# Neural-network predictions for possibly hypothetical materials (not calculations)

[ML-B3LYP] Be4RbP3 (P4/mmm, #123) (remark: without LO-TO splitting): highest zone-center phonon = 634 cm-1
[ML-RPBE] FeIr4Pt7 (P-1), (001) surface: adsorption energy of H by RPBE = -0.26 eV
[ML-r2SCAN+rVV10 with HSE06 band edges] gallium(III) selenide (Ga2Se3) (I41md, #109), Zn_Ga center (remark: further charges may be stable): transition level above valence band (0/-1) = 0.65 eV
[ML-r2SCAN+rVV10] non-crystalline Zr0.34Nb0.35Ti0.31O2.17 (remark: a learned potential made the glass): density = 4.71 g/cm³
[ML-r2SCAN] AgSeO3F (P-1, #2): hole mass = 4.9 m_e
[ML-r2SCAN] RuIrCu (P4/nmm), (112) surface: surface energy = 2.41 J/m2
[ML-r2SCAN with HSE06's shift] amorphous Co55Al26Lu19 oxide (remark: a learned potential made the glass; this method failed a lab check): estimated Tauc gap = 3.98 eV
[ML-r2SCAN] Hf2BC (Cmcm, #63), neutral V_C center, carbon chemical potential at its upper limit: formation energy = 2.37 eV
[ML-r2SCAN+rVV10] triclinic HfZrO4(001) [baddeleyite (001)] with a BiF3(010) overlayer (remark: this method failed a lab check): work of separation = 1.80 J/m²
[ML-r2SCAN+rVV10] monolayer Sb2Te3 on Mo(111): unrelaxed work of separation = 3.24 J/m²
[ML-r2SCAN, quasi-harmonic to first order] YAG (Y3Al5O12) (Ia-3d, #230): mean linear thermal expansion at 300 K by r2SCAN = 6.5 10⁻⁶/K
[ML-r2SCAN+rVV10 with HSE06 band edges] W(110)/monolayer ZrS3 junction (remark: this method failed a lab check): electron barrier = -0.04 eV
[ML-r2SCAN] Si(001)/V3Pt interface: interface energy = 0.73 J/m²
[ML-r2SCAN+rVV10] NiSbS3 (2L) (remark: this method failed a lab check): work of separation = 0.366 J/m²
[ML-r2SCAN] La5Nb5Ir8Si20 (Amm2), (010) surface: adsorption energy of OH by r2SCAN = -1.63 eV
[ML-r2SCAN+rVV10] SnRb2P2 (Ibam, #72): shear modulus = 8.6 GPa